Estimates, from a fitted model

For each compound: ML-estimated energy gap [electronvolts]; ML-estimated dielectric constant; ML-estimated high-frequency dielectric constant
Ba3P6O6La8, 1.54 25.1 7.1
CeEu3Ti3CuO12, 2.09 51 5.9
SnPb2S4, 1.21 57 9.4
Zn0.9Cu0.1I2O6, 2.91 8.7 3.75
Eu0.01Sr0.99As3, 0.91 17.9 11.9
LaSiTe, 0.60 18.9 12.8
RbBa2(AsO3)5, 4.69 9.3 2.95
Cu0.02SiRu0.98, 0.28 48.3 26.3
Na2In2SnO6 (sodium indium tin oxide), 3.41 12.0 3.45
CsPbI2.28Br0.72, 1.96 18.2 4.91
Cs3VW3O13, 2.69 14.6 3.72
Sb2SnTe5, 0.31 202 44.1
ErMgCuS3 (erbium magnesium copper sulfide), 2.54 14.5 6.1
TmLuMo2O9 (thulium lutetium molybdenum oxide), 3.35 11.8 4.05
ZnMo0.25W0.75O4, 3.35 15.3 4.52
B4BrCl3O4 (P4/nmm, no. 129), 6.60 3.69 2.56
Zn0.47Sr0.53Se (zinc strontium selenide), 2.63 11.5 5.6
intermetallic Na2Tl0.4Bi0.6, 0.09 21.7 13.8
Rb6Ge2Se7, 2.41 7.3 3.88
Ta7Cu2.95Zn0.05O19, 2.60 29.2 5.4
Cs2AgBi0.1Sb0.9Cl6, 2.69 11.5 4.05
FeI1.2Br0.8, 4.61 6.5 4.56
Cu1.94Co0.06SO4, 3.46 6.9 3.41
chalcopyrite SnCdSb2, 0.10 17.0 16.7